formula & functional & remark & result \\
\hline
ZrSiTe–ML WSe$_{2}$ interface & ML-r²SCAN+rVV10 with HSE06 band edges & this method failed a lab check & barrier height Φ$_{Bn}$ 1.4 eV \\
Pt (111)/TaN (110) (rock salt type) interface & ML-r²SCAN+rVV10 & this method failed a lab check & interfacial work of separation 4.8 J m-2 \\